Learned estimates of DFT results for possibly hypothetical materials (not simulated directly):

[ML-r²SCAN] hexagonal Si3SbP4Pd4 [P63/mmc, hexagonal]: cohesive energy = 4.1 eV/atom
[ML-r²SCAN] orthorhombic U2Ti10Ge4Mo6W3 [Amm2, orthorhombic]: cohesive energy = 5.6 eV/atom
[ML-r²SCAN] tetragonal LiSrAgSiS4 [I-4, tetragonal]: cohesive energy = 4.1 eV/atom
[ML-r²SCAN+rVV10] tetragonal ThBeAsN [P4/nmm, tetragonal]: cohesive energy = 5.9 eV/atom
[ML-r²SCAN] V3Mo7 [C2/m]: cohesive energy = 5.5 eV/atom
[ML-r²SCAN] hexagonal MgZnNiIrW3 [P-6m2, hexagonal]: cohesive energy = 5.6 eV/atom
[ML-r²SCAN] orthorhombic Co2Ga3S [Cmmm, orthorhombic]: cohesive energy = 3.7 eV/atom
[ML-r²SCAN] Y4HfN5 [Immm]: cohesive energy = 6.7 eV/atom
[ML-r²SCAN] cubic CoMn3Si8 [Pm-3m, cubic]: cohesive energy = 4.5 eV/atom
[ML-r²SCAN] orthorhombic Hf2Ga [Pnma, orthorhombic]: cohesive energy = 5.6 eV/atom
[ML-r²SCAN+rVV10] triclinic Al2Sn2CSe2S3 [P1, triclinic]: cohesive energy = 4.3 eV/atom
[ML-r²SCAN] tetragonal CoZn2In [P-421m, tetragonal]: cohesive energy = 2.5 eV/atom
[ML-r²SCAN] orthorhombic Sr2Ga3Ge [Pmm2, orthorhombic]: cohesive energy = 3.3 eV/atom
[ML-r²SCAN] triclinic Sr2Y2O5 [P-1, triclinic]: cohesive energy = 6.3 eV/atom
[ML-r²SCAN] orthorhombic LaBO3 [Cmcm, orthorhombic]: cohesive energy = 7.0 eV/atom
[ML-r²SCAN] rhombohedral CdSO3 [R-3, rhombohedral]: cohesive energy = 3.9 eV/atom
[ML-r²SCAN] orthorhombic La3TiPd7 [Cmcm, orthorhombic]: cohesive energy = 4.9 eV/atom
[ML-r²SCAN] triclinic SrCaCu(VO4)2 [P-1, triclinic]: cohesive energy = 5.7 eV/atom
[ML-r²SCAN] cubic ZrAuPd [F-43m, cubic]: cohesive energy = 5.1 eV/atom
[ML-r²SCAN+rVV10] tetragonal CrGe3Pt5 [P4/nmm, tetragonal]: cohesive energy = 5.5 eV/atom
[ML-r²SCAN] Zn2MnN3 [Cmc21]: cohesive energy = 3.6 eV/atom
[ML-r²SCAN+rVV10] tetragonal BeInSiP3 [I-42d, tetragonal]: cohesive energy = 4.0 eV/atom
[ML-r²SCAN] monoclinic Na3Rh2NpTe6 [C2/m, monoclinic]: cohesive energy = 3.5 eV/atom
[ML-r²SCAN] orthorhombic Ni8Al [Fmmm, orthorhombic]: cohesive energy = 4.7 eV/atom
[ML-r²SCAN] orthorhombic Y5O7 [Pnma, orthorhombic]: cohesive energy = 7.1 eV/atom
[ML-r²SCAN+rVV10] tetragonal MgSc2HfTe6 [I41/amd, tetragonal]: cohesive energy = 4.4 eV/atom
[ML-r²SCAN+rVV10] trigonal In2Sn2Ge9S16 [P-3m1, trigonal]: cohesive energy = 3.8 eV/atom
[ML-r²SCAN] rhombohedral La3TiAl8 [R3m, rhombohedral]: cohesive energy = 4.2 eV/atom
[ML-r²SCAN] Sc4AgAsTe2 [P2/m]: cohesive energy = 4.4 eV/atom
[ML-r²SCAN] tetragonal Mn2GaSn2As2Pd7S2 [I-4m2, tetragonal]: cohesive energy = 4.0 eV/atom
[ML-r²SCAN] Tl2MgSiS4 [I-42m]: cohesive energy = 3.7 eV/atom
[ML-r²SCAN] cubic Ba3Al2F12 [Ia-3d, cubic]: cohesive energy = 5.5 eV/atom